Estimated by a model fitted to DFT

| compound | functional | remark | result |
|---|---|---|---|
| R-3m Al4C3(0001) on P-3m1 Ba5Nb4O15(0001) | surrogate r2SCAN+rVV10 | - | interface separation energy 0.73 J/m2 |
| Mo2N(101) on La2BiO2(101) | surrogate r2SCAN+rVV10 | - | interface separation energy 2.58 J/m2 |
| FePd(101) on BeO(0001)B | surrogate r2SCAN+rVV10 | this method failed a lab check: work of separation | interface separation energy 1.28 J/m2 |
| I41/amd TiO2(112) on I-42d CuBSe2(101) | surrogate r2SCAN+rVV10 | - | interface separation energy 0.49 J/m2 |
| Mo2C(010) on Co2B(110) | surrogate r2SCAN+rVV10 | - | interface separation energy 5.23 J/m2 |
| CrB(021) on Ba5Ta4O15(0001) | surrogate r2SCAN+rVV10 | this method failed a lab check: work of separation | interface separation energy 0.59 J/m2 |
| hexagonal Co(10-10) on Rh(110) | surrogate r2SCAN+rVV10 | - | interface separation energy 3.94 J/m2 |
| MoP(10-10) on CaTi2O4(021) | surrogate r2SCAN+rVV10 | - | interface separation energy 2.97 J/m2 |
| HfSe3(001) on BaF2(110) | surrogate r2SCAN+rVV10 | - | interface separation energy 0.25 J/m2 |
| TiAl(101) on NaTaO3(010) (orthorhombic perovskite structure) | surrogate r2SCAN+rVV10 | this method failed a lab check: a work of adhesion's change between two substrates | work of interfacial separation per unit area 0.96 J/m2 |
| I41/amd YPO4(100) on Fm-3m SrF2(111) | surrogate r2SCAN+rVV10 | - | interface separation energy 1.05 J/m2 |
| Fm-3m TaN(100) on Pnma PbCl2(100) | surrogate r2SCAN+rVV10 | this method failed a lab check: work of separation | interface separation energy 1.34 J/m2 |
| NbO(100) on TbMg(100) | surrogate r2SCAN+rVV10 | - | interface separation energy 2.93 J/m2 |
| TaB(001) on Y3Ge4(001) | surrogate r2SCAN+rVV10 | - | interface separation energy 2.77 J/m2 |
| BaZrN2(001) on Sr2In2O5(100) | surrogate r2SCAN+rVV10 | - | interface separation energy 2.04 J/m2 |
| Pb(111) on MoSi2(101) (molybdenum disilicide structure) | surrogate r2SCAN+rVV10 | this method has passed no lab check, and failed one on pairs that react | work of interfacial separation per unit area 1.49 J/m2 |